Compound & Space group & Case & Theory & Result \\
\hline
orthorhombic cesium thallium fluoride (CsTl2F3) & Pmc2_1 & - & ML-r2SCAN+rVV10 & formation energy from the elements -2.20 eV/atom \\
La(111) on TiO2(101) (anatase structure) & - & - & ML-r2SCAN+rVV10 with HSE06 band edges & barrier height ΦBn 0.06 eV \\
tetragonal cadmium tin telluride (Cd2Sn7Te10) & I4/mmm & (1 0 1) surface plane & ML-r²SCAN & work function Φ 4.84 eV \\
monoclinic Sc2I2Br & C2/m & - & ML-r2SCAN+rVV10 & average electron effective mass 2.38 m_0 \\